Learned estimates of DFT results for possibly hypothetical materials:

Calculations on ML PtS₂ on a HfTe₂ electrode with ML-r2SCAN+rVV10 yield an unrelaxed work of separation W_sep of 0.24 J m-2.
Calculations on C₅H₂ClI₂N (space group P1̄, #2) with ML-r2SCAN+rVV10 yield a formation energy of 0.12 eV atom⁻¹.
With ML-r2SCAN+rVV10, we obtain for TaN(101̄1) [P6̄2m] grown on Gd₂BiO₂(101) (remark: this method failed a lab check) a work of separation of 1.68 J m-2.
With ML-r2SCAN+rVV10, we obtain for a (110) slab of CaCu₂Sb₂ (space group P4/nmm, #129) a surface energy per unit area of 0.72 J m-2.
With ML-DFT (r2SCAN), we obtain for amorphous N₁₀Si₉₀ (2.424 g/cc) (remark: a learned potential made the glass) a total dielectric constant (electronic + ionic) of 17.2.
With ML-DFT (r2SCAN), we obtain for Cd₅Si₃Sn₂As₅P₅ (space group P1̄, #2) an effective mass of electrons of 0.110 mₑ.
Calculations on stibivanite-2O (VSb₂O₅) with ML-r2SCAN+U yield a compression modulus of 27.9 GPa.
With ML-r2SCAN+rVV10, we obtain for Tl₃UNp₂Se₆ (space group P1̄, #2) an effective mass of electrons of 1.23 mₑ.
Calculations on a (010) slab of Cu₂USe₃ (space group Imm2, #44) with ML-r2SCAN+rVV10 yield a surface energy per unit area of 0.52 J m-2.
Calculations on Ca2V2O7 (space group C2/m) with ML-hybrid DFT (HSE06) yield a high-frequency dielectric constant of 3.37.
Calculations on a dilute Ru solute in W (space group Fm-3m) with ML-DFT (r2SCAN) yield an enthalpy of solution from the pure element of 0.70 eV.
Calculations on SrAlSnF (space group P3m1, #156) (temperature: 300) with ML-DFT (r2SCAN) yield an isotope-pure κ_ph at T = 300 K, averaged over directions (BTE, r2SCAN) of 3.6 W m⁻¹ K⁻¹.